Estimated by a model fitted to DFT

crystal; method; remark; work of separation [J/m²]
Ta4N5(100) [I4/m] on a TaTe4(100) [P4/mcc] substrate; ML-estimated r2SCAN+rVV10; -; 1.32
CuGaS2(110) [I-42d] on a RbErO2(10-14) [R-3m] substrate; ML-estimated r2SCAN+rVV10; -; 0.78
Pm-3m LaMg(111) on Im-3m Li(111); ML-estimated r2SCAN+rVV10; -; 1.28
TmTl(110) [Pm-3m] on a Rh(111) [Fm-3m] substrate; ML-estimated r2SCAN+rVV10; -; 3.85
P-4m2 AlInAs2(100) [zincblende (110)] on Ia-3 Mg3P2(110); ML-estimated r2SCAN+rVV10; -; 1.82
Fdd2 PtF4(110) on R-3m Al4C3(0001); ML-estimated r2SCAN+rVV10; -; 2.2
HgIn(01-12) [R-3m] on a Gd3NbO7(010) [Cmcm] substrate; ML-estimated r2SCAN+rVV10; this method failed a lab check: work of separation; 0.6
PtIn2(111) [Fm-3m] on a ZnTe(111)A [F-43m] substrate; ML-estimated r2SCAN+rVV10; this method failed a lab check: work of separation; 0.83
Ag3Sn(001) [Pmmn] on a CuRhO2(01-12) [R-3m] substrate; ML-estimated r2SCAN+rVV10; this method failed a lab check: work of separation; 1.55
TiGe2(111) [Fddd] on a NiAs(10-11) [P6_3/mmc] substrate; ML-estimated r2SCAN+rVV10; -; 2
MgPd(110) [Pm-3m] on a MgSb2O6(001) [P4_2/mnm] substrate; ML-estimated r2SCAN+rVV10; this method failed a lab check: work of separation; 3.26
W2B(101) [I4/mcm] on a RbAgO(110) [I4/mmm] substrate; ML-estimated r2SCAN+rVV10; this method failed a lab check: work of separation; 1.38